Estimates for ideal, clean interfaces

P4/mmm CuAu(110) on P-31c Ti6O(10-10) was studied in ML-r²SCAN+rVV10, where its work of separation equals 4.09 J/m2.
Within ML-r²SCAN+rVV10, the CuSe2(101)/In4Te3(010) interface (remark: this method failed a lab check: work of separation) is found to have a work of separation of 0.33 J/m2.
Within ML-r²SCAN+rVV10, the Nb2AlC(0001)/NbAu2(10-11) interface is found to have a work of separation of 4.7 J/m2.
Within ML-r²SCAN+rVV10, the Ge4As2Te7(0001)/BaTiF6(10-10) interface is found to have a work of separation of 0.17 J/m2.
Within ML-r²SCAN+rVV10, the BaCu4S3(010)/KrF2(101) interface is found to have a work of separation of 2.45 J/m2.
Within ML-r²SCAN+rVV10, the ScAl3(100)/Ni3P(110) interface is found to have a work of separation of 3.05 J/m2.
the orthorhombic BiVO4(010)/YAlO3(100) interface was studied in ML-r²SCAN+rVV10, where its work of separation equals 1.34 J/m2.
Within ML-r²SCAN+rVV10, the KNO3(11-20)/cubic ZnS(110) interface is found to have a work of separation of 0.31 J/m2.
the Hf3Si2(110)/CuAu3(100) interface was studied in ML-r²SCAN+rVV10, where its work of separation equals 4.16 J/m2.
the Hf2Si(101)/BaH2(001) interface was studied in ML-r²SCAN+rVV10 (remark: this method failed a lab check: work of separation), where its work of separation equals 1.38 J/m2.
Within ML-r²SCAN+rVV10, P63/mmc Mg(0001) on I4/mmm Gd2BiO2(001) is found to have a work of separation of 1.57 J/m2.
the FeSe2(010)/Rh2S3(001) interface was studied in ML-r²SCAN+rVV10, where its work of separation equals 1.36 J/m2.
P63/mmc Ti2AlN(0001) on P42/mnm CoGa3(111) was studied in ML-r²SCAN+rVV10, where its work of separation equals 4.1 J/m2.
the Li3Sb(100)/Sr3GeO(010) interface was studied in ML-r²SCAN+rVV10, where its work of separation equals 1.3 J/m2.
the Ta2B(101)/Er(0001) interface was studied in ML-r²SCAN+rVV10, where its work of separation equals 3.5 J/m2.
Within ML-r²SCAN+rVV10, the YPd3(100)/SrHfO3(101) interface (remark: this method failed a lab check: work of separation) is found to have a work of separation of 2.46 J/m2.
Within ML-r²SCAN+rVV10, the ZrS3(001)/B6As(10-11) interface is found to have a work of separation of 1.13 J/m2.
Within ML-r²SCAN+rVV10, the BaF2(110)–Fe(110) interface (remark: this method failed a lab check: a work of adhesion's change between two substrates) is found to have a work of separation of 0.51 J/m2.
Within ML-r²SCAN+rVV10, the Hf2Si(101)/HfTe5(010) interface is found to have a work of separation of 1.4 J/m2.
Within ML-r²SCAN+rVV10, the TaSb2(001)/Ti3AlN(110) interface is found to have a work of separation of 3.65 J/m2.
Within ML-r²SCAN+rVV10, the PdCoO2(0001)/Ca2SiO4(100) interface (remark: this method failed a lab check: work of separation) is found to have a work of separation of 1.33 J/m2.
Within ML-r²SCAN+rVV10, the Ni3Se2(01-12)/RuO2(110) interface is found to have a work of separation of 0.78 J/m2.
Within ML-r²SCAN+rVV10, Pm-3m SrHg(100) on I-4 Ni3P(110) is found to have a work of separation of 2.23 J/m2.
Within ML-r²SCAN+rVV10, the Hf5Si3(10-11)/bcc W(111) interface is found to have a work of separation of 4.48 J/m2.
Within ML-r²SCAN+rVV10, I41/amd BaCu2O2(001) on P21/c ZnAs2(100) is found to have a work of separation of 0.92 J/m2.
Within ML-r²SCAN+rVV10, Y(0001) on N-ended TaN(10−12) (tungsten carbide structure) (remark: this method has passed no lab check, and failed one on pairs that react) is found to have a work of separation of 3.93 J/m2.
Within ML-r²SCAN+rVV10, the Ti2N(110)–Au(001) interface (remark: this method has passed no lab check, and failed one on pairs that react) is found to have a work of separation of 3.56 J/m2.
the Y2C(0001)/Fe(111) interface was studied in ML-r²SCAN+rVV10, where its work of separation equals 2.74 J/m2.
the LuS(100)/La2Zr2O7(110) interface was studied in ML-r²SCAN+rVV10 (remark: this method failed a lab check: work of separation), where its work of separation equals 1.13 J/m2.
Within ML-r²SCAN+rVV10, the Bi4Se3(0001)/WC(10-11) interface is found to have a work of separation of 2.06 J/m2.
the CuS(0001)/Rh(110) interface was studied in ML-r²SCAN+rVV10, where its work of separation equals 2.75 J/m2.
the SrSn(010)/TaAs2(10-1) interface was studied in ML-r²SCAN+rVV10, where its work of separation equals 1.13 J/m2.